Machine-learning estimates, not calculations

| crystal | functional | remark | ideal work of separation [J m-2] |
|---|---|---|---|
| Pm-3m YAg(100) on P42/mnm ZnF2(100) | estimated r2SCAN+rVV10 | this method failed a lab check: work of separation | 3.09 |
| rhombohedral Ti5Al2C3(0001)/H-phase Ti2AlN(0001) | estimated r2SCAN+rVV10 | - | 4.93 |
| P63/mmc PtSn(10-10) on I-42d AgAlS2(110) | estimated r2SCAN+rVV10 | this method failed a lab check: work of separation | 0.75 |
| cubic AlP(110)/trigonal Se(10-10) | estimated r2SCAN+rVV10 | - | 0.58 |
| rutile-type RuO2(110)/orthorhombic MoGe2(100) | estimated r2SCAN+rVV10 | - | 2.01 |
| I4/mmm Ba4Sb2O(101) on Fm-3m Ar(111) | estimated r2SCAN+rVV10 | - | 0.13 |
| Fe2P-type Pd2Si(10-10)/thortveitite-type In2Si2O7(010) | estimated r2SCAN+rVV10 | this method failed a lab check: work of separation | 2.01 |
| tetragonal Ti2N(110)/tetragonal Sn(101) | estimated r2SCAN+rVV10 | - | 3.56 |
| cubic RuAl(100)/orthorhombic PrScO3(001) | estimated r2SCAN+rVV10 | this method failed a lab check: work of separation | 2.35 |
| Co(0001)/NaF(110) | estimated r2SCAN+rVV10 | this method failed a lab check: a work of adhesion's change between two substrates | 0.54 |
| CrB-type TaB(010)/cubic HgF2(111) | estimated r2SCAN+rVV10 | this method failed a lab check: work of separation | 4.13 |
| chalcopyrite MgGeP2(101)/tetragonal AgGaSe2(101) | estimated r2SCAN+rVV10 | - | 1.13 |